# Values estimated by a neural network (not simulated directly)

Ba4Ga2Te2S5 [P4/mbm] by ML-r²SCAN+rVV10 (remark: without LO-TO splitting) -> highest phonon wavenumber at q = 0 (without LO–TO splitting) 376 1/cm
NiInPO6 [R3] by ML-r²SCAN+U (remark: without LO-TO splitting) -> highest phonon wavenumber at q = 0 (without LO–TO splitting) 929 1/cm
cesium copper tantalum selenide Cs2CuTaSe4 [P2/c] by ML-r²SCAN (remark: without LO-TO splitting) -> highest phonon wavenumber at q = 0 (without LO–TO splitting) 297 1/cm
CdHfSiO5 [C2/c] by ML-r²SCAN (remark: without LO-TO splitting) -> highest phonon wavenumber at q = 0 (without LO–TO splitting) 984 1/cm
strontium aluminum oxide Sr3Al2O6 [R3] by ML-PBE0 (remark: without LO-TO splitting) -> highest phonon wavenumber at q = 0 (without LO–TO splitting) 876 1/cm
Al4GeO8 [C2/m] by ML-r²SCAN (remark: without LO-TO splitting) -> highest phonon wavenumber at q = 0 (without LO–TO splitting) 907 1/cm
TlSbO3 [R-3] by ML-r²SCAN (remark: without LO-TO splitting) -> highest phonon wavenumber at q = 0 (without LO–TO splitting) 669 1/cm
mercury titanium oxide HgTiO3 [P21/c] by ML-r²SCAN (remark: without LO-TO splitting) -> highest phonon wavenumber at q = 0 (without LO–TO splitting) 795 1/cm
Mg5ZnGaCuS8 [Pnma] by ML-r²SCAN+rVV10 (remark: without LO-TO splitting) -> highest phonon wavenumber at q = 0 (without LO–TO splitting) 405 1/cm
La3Sb5O12 [I-43m] by ML-r²SCAN (remark: without LO-TO splitting) -> highest phonon wavenumber at q = 0 (without LO–TO splitting) 682 1/cm
PtBaGe2O6 [P-1] by ML-r²SCAN+U (remark: without LO-TO splitting) -> highest phonon wavenumber at q = 0 (without LO–TO splitting) 862 1/cm
CsRb2MgF5 [P4/mbm] by ML-r²SCAN (remark: without LO-TO splitting) -> highest phonon wavenumber at q = 0 (without LO–TO splitting) 504 1/cm
ZnNi3 [P63/mmc] by ML-r²SCAN (remark: without LO-TO splitting) -> highest phonon wavenumber at q = 0 (without LO–TO splitting) 284 1/cm
CaHAsO3·H2O [P21/c] by ML-r²SCAN+rVV10 (remark: without LO-TO splitting) -> highest phonon wavenumber at q = 0 (without LO–TO splitting) 3443 1/cm
CaIn2Cu intermetallic [Cmcm] by ML-r²SCAN (remark: without LO-TO splitting) -> highest phonon wavenumber at q = 0 (without LO–TO splitting) 197 1/cm
ZnYAsO [Cc] by ML-r²SCAN (remark: without LO-TO splitting) -> highest phonon wavenumber at q = 0 (without LO–TO splitting) 508 1/cm
copper scandium sulfide CuScS2 [C2/m] by ML-r²SCAN (remark: without LO-TO splitting) -> highest phonon wavenumber at q = 0 (without LO–TO splitting) 359 1/cm
yttrium platinum fluoride YPtF7 [P21] by ML-r²SCAN (remark: without LO-TO splitting) -> highest phonon wavenumber at q = 0 (without LO–TO splitting) 657 1/cm
SrO3 [Aea2] by ML-PBE0 (remark: without LO-TO splitting) -> highest phonon wavenumber at q = 0 (without LO–TO splitting) 950 1/cm
LuMoO3 [Immm] by ML-r²SCAN (remark: without LO-TO splitting) -> highest phonon wavenumber at q = 0 (without LO–TO splitting) 684 1/cm
BiGaO3 [P63/mmc] by ML-r²SCAN (remark: without LO-TO splitting) -> highest phonon wavenumber at q = 0 (without LO–TO splitting) 664 1/cm
magnesium niobium zinc oxide MgNb2ZnO7 [P2] by ML-r²SCAN (remark: without LO-TO splitting) -> highest phonon wavenumber at q = 0 (without LO–TO splitting) 838 1/cm
copper niobium oxide CuNbO4 [P21/c] by ML-PBEsol+U (remark: without LO-TO splitting) -> highest phonon wavenumber at q = 0 (without LO–TO splitting) 813 1/cm
copper tantalum sulfide CuTa2S6 [C2/m] by ML-r²SCAN (remark: without LO-TO splitting) -> highest phonon wavenumber at q = 0 (without LO–TO splitting) 393 1/cm
aluminum copper nickel oxide AlCuNi2O8 [I4mm] by ML-r²SCAN+U (remark: without LO-TO splitting) -> highest phonon wavenumber at q = 0 (without LO–TO splitting) 896 1/cm
potassium manganese molybdenum fluoride K3MnMoF10 [P42/mnm] by ML-r²SCAN+U (remark: without LO-TO splitting) -> highest phonon wavenumber at q = 0 (without LO–TO splitting) 622 1/cm
gallium tantalum oxide Ga2TaO5 [P1] by ML-r²SCAN+U (remark: without LO-TO splitting) -> highest phonon wavenumber at q = 0 (without LO–TO splitting) 886 1/cm
copper magnesium cobalt oxide CuMgCoO3 [Cm] by ML-r²SCAN+U (remark: without LO-TO splitting) -> highest phonon wavenumber at q = 0 (without LO–TO splitting) 648 1/cm
K2MgSiSe4 [I-42m] by ML-r²SCAN+rVV10 (remark: without LO-TO splitting) -> highest phonon wavenumber at q = 0 (without LO–TO splitting) 427 1/cm
Cs2BeCrS4 [Fddd] by ML-r²SCAN+rVV10 (remark: without LO-TO splitting) -> highest phonon wavenumber at q = 0 (without LO–TO splitting) 561 1/cm
SnBa2O2S2 [I4/mmm] by ML-r²SCAN (remark: without LO-TO splitting) -> highest phonon wavenumber at q = 0 (without LO–TO splitting) 422 1/cm
barium strontium zirconium oxide BaSr2ZrO6 [R3] by ML-r²SCAN (remark: without LO-TO splitting) -> highest phonon wavenumber at q = 0 (without LO–TO splitting) 731 1/cm